Machine-learning estimates for known or invented materials (not simulated directly)

At the ML-r²SCAN+U level, CuNiPd3O8 (R-3m) (remark: without LO-TO splitting) shows a highest Γ-point phonon frequency of 592 cm-1.
According to ML-r2SCAN, the NiRh3Ge6Te6 (0001) surface (R-3) has a surface formation energy of 0.70 J m⁻².